Machine-learned estimates follow: all values approximate what the named method would give, and none is a calculation or measurement. Some random noise has been added.

With exchange and correlation described by ML-r2SCAN, the relaxed work of separation for an overlayer of Sb(0001) on FeB-type TiSi(210) with C at a dose of 4.8e14 cm^-2 at the buried interface (remark: not checked against measurements) is 0.6 J/m2.
For a layer of Ag(111) on a substrate of Si2N2O(010) (sinoite structure) with 1.2e15 S atoms per square centimetre sandwiched between them (remark: this method failed its lab check), the relaxed work of separation (cost per unit area of detaching the film, with the impurity on the more favourable face) at the ML-r2SCAN+rVV10 level of theory is 1.0 J/m².
ML-HSE06 puts the binding energy for the Ti interstitial and a single Sn atom replacing Ge on neighbouring sites in Ge (Fd-3m) (remark: all defects neutral) at 0.6 eV.
The ML-r2SCAN+rVV10 relaxed separation work (lower of the values for leaving the impurity on the film or on the substrate) for the Zr(0001)/Sc2O3(110) (bixbyite structure) junction incorporating 2.2e14 atoms/cm² of Cl (remark: this method failed a lab check: a work of adhesion's change between two substrates) is 1.4 J/m2.
